Machine-learning estimates, not calculations

estimated r²SCAN+rVV10 predicts that P42/mnm TaO2(100) on P-3m1 Tm2O2S(0001) (remark: this method failed a lab check: work of separation) has a separation work of 1.6 J/m².